Calculated results with some random noise added

Crystal	System	Functional	Transition level above valence band (+1/0) [eV]
baddeleyite-type HfO₂	tin on the hafnium site complexed with niobium on the hafnium site (Sn_Hf–Nb_Hf)	approximate HSE06	3.51